Calculated results with some random noise added

[approximate HSE06] monoclinic ZrO2, Mg-on-Zr substitution in the first coordination shell of the H interstitial (remark: the host may rearrange around Mg_Zr–H_i(+1)): fixed-charge binding energy for Mg_Zr(0) + H_i(+1) → Mg_Zr–H_i(+1) = 0.17 eV
[approximate HSE06] Cu2O in Pn-3m, Mg_Cu-H_i pair (remark: the host may rearrange around Mg_Cu–H_i(0)): complex binding energy with E_F at mid-gap = 1.29 eV
[approximate HSE06] α-quartz SiO2, interstitial Cu next to Zr substituting for Si: binding energy (positive if they attract) (Fermi level at the valence band's top) = 0.09 eV
[approximate HSE06] monoclinic HfO2, N atom at an interstitial site beside Ta at a Hf site (remark: Ta_Hf–N_i can rearrange into a lower defect; N_i can rearrange into a lower defect): complex binding energy, Ta_Hf(+1) + N_i(+2) → Ta_Hf–N_i(+3) = -0.37 eV
[approximate HSE06] β-Ga2O3 in C2/m, complex of Cl at a site normally held by O and substitutional Cl on the O site at nearest-neighbour separation: binding energy with pair and constituents neutral = 0.03 eV
[approximate HSE06] C-type Y2O3, Ge on the Y site next to Hf on the Y site (remark: some electrons of Ge_Y(-2) may be the host's own): binding energy (positive if they attract) (Ge_Y(-2) + Hf_Y(0) → Ge_Y–Hf_Y(-2)) = 1.3 eV
[approximate HSE06] bixbyite In2O3, nearest-neighbor pair of a Mo atom occupying an In site and Hf in place of one In atom: binding energy in the neutral charge state = -0.11 eV
[approximate HSE06] 3C-SiC in F-43m, N_C-O_C pair: pair binding energy for a Fermi level at mid-gap = -0.54 eV
[approximate HSE06] Hf0.5Zr0.5O2 in hafnia's polar orthorhombic form, with Hf and Zr in alternate (001) planes, Ga on Hf's site next to W on Hf's site (remark: a level of Ga_Hf–W_Hf may be missing): pair binding energy (Ga_Hf(-1) + W_Hf(+2) → Ga_Hf–W_Hf(+1)) = 0.35 eV
[approximate HSE06] cubic diamond (C), Ge_C-N_C complex: binding energy (positive if they attract) (Ge_C(0) + N_C(-1) → Ge_C–N_C(-1)) = 1.37 eV
[approximate HSE06] InGaZnO4 in P2/m, Li at a Zn site next to a F_i interstitial, an ordered alloy (remark: Li_Zn–F_i(0) can rearrange into a lower defect; Li_Zn–F_i can rearrange into a lower defect; F_i can rearrange into a lower defect): neutral binding energy = 0.84 eV
[approximate HSE06] A-type La2O3, single Hf atom replacing La directly beside a vacancy left by a missing La atom: fixed-charge binding energy (q = -2) = 0.5 eV
[approximate HSE06] wurtzite AlN, Hf_Al-O_N pair: energy released by the reaction Hf_Al(-1) + O_N(-1) → Hf_Al–O_N(-2) = 1.72 eV
[approximate HSE06] anatase TiO2, complex of a vacancy on the Ti sublattice and Nb at a site normally held by Ti at nearest-neighbour separation (remark: the host may rearrange around Nb_Ti–v_Ti(0); the host may rearrange around v_Ti(0)): charge-neutral pair binding energy = 1.77 eV
[approximate HSE06] wurtzite GaN, Li on Ga's site next to a vacancy of N: energy gain upon Li_Ga(-2) + v_N(+1) → Li_Ga–v_N(-1) = 1.43 eV
[approximate HSE06] α-SnO in P4/nmm, nearest-neighbour configuration of the Sn monovacancy and a single H interstitial: binding energy (Fermi level at the valence band's top) = 1.83 eV
[approximate HSE06] zinc-blende GaAs, Ga on As's site next to In on Ga's site: fixed-charge binding energy (q = -2) = 0.12 eV
[approximate HSE06] h-BN in P63/mmc, C on N's site next to C on N's site: pair binding energy at total charge +1 = 0.41 eV
[approximate HSE06] α-Al2O3, Cu_i defect next to Ca occupying one Al site: reaction energy gain for Ca_Al(-1) + Cu_i(+1) → Ca_Al–Cu_i(0) = 0.68 eV
[approximate HSE06] germanium, C_Ge-F_i pair: neutral complex dissociation energy = 0.4 eV
[approximate HSE06] 2H-WSe2 in P63/mmc, N at a Se site beside Mo substituting for W: binding energy in the neutral charge state = 0.01 eV
[approximate HSE06] B1 MgO, nearest-neighbor pair of B substituting for Mg and substitutional Al on the Mg sublattice (remark: Al_Mg–B_Mg(-3) can rearrange into a lower defect; Al_Mg–B_Mg(-3) has rearranged away from the named sites; the host may rearrange around Al_Mg–B_Mg(-3); some electrons of Al_Mg–B_Mg(-3) may be the host's own; Al_Mg–B_Mg can rearrange into a lower defect; some electrons of B_Mg(-2) may be the host's own): energy gain upon Al_Mg(+1) + B_Mg(-2) + 2 e⁻ → Al_Mg–B_Mg(-3) = 2.04 eV
[approximate HSE06] rutile SnO2, nearest-neighbour pair of Ta at a site normally held by Sn and F on the O sublattice: binding energy for F_O(+1) + Ta_Sn(+1) → F_O–Ta_Sn(+2) = -0.33 eV
[approximate HSE06] rhombohedral perovskite LaAlO3, F at a site normally held by O adjacent to a vacancy left by a missing O atom: E_B (neutral) = 0.37 eV